Estimates for ideal, clean interfaces

Q: What does estimated r2SCAN+rVV10 give for β-Mn-type Mo3Al2C(100) on aragonite-type NdBO3(101) (remark: this method failed a lab check: work of separation)?
A: The work of separation is 1.43 J/m².

Q: What does estimated r2SCAN+rVV10 give for cubic ThN(100) on cubic YZn(110)?
A: The work of separation is 1.72 J/m².

Task: estimate the estimated r2SCAN+rVV10 result for CrB-type NiB(111) on tetragonal CuAu(110).
Answer: work of separation 2.89 J/m²

Task: estimate the estimated r2SCAN+rVV10 result for P6/mmm CoSn(0001) on I-4 Ni3P(110).
Answer: work of separation 3.09 J/m²